Surrogate-model predictions

orthorhombic AlO2H(100) covered by chalcopyrite MgGeAs2(110) / ML-estimated r2SCAN+rVV10 / W_sep: 0.54 J/m²
orthorhombic Zn2SnO4(010) [spinel (110)] covered by trigonal Te(10-10) / ML-estimated r2SCAN+rVV10 / W_sep: 0.73 J/m²
palmierite-type Ba3V2O8(0001) covered by cubic ThN(111) / ML-estimated r2SCAN+rVV10 (remark: this method failed a lab check: work of separation) / W_sep: 0.9 J/m²
P63/mmc Ti(0001) on P6/mmm TiB2(0001) / ML-estimated r2SCAN+rVV10 / W_sep: 8.6 J/m²